Surrogate-model predictions

estimated HSE06 run on MoS2 [P63/mmc], Ta migration by the interstitial mechanism, bulk 2H, charge +2 finished: diffusion barrier = 1.53 eV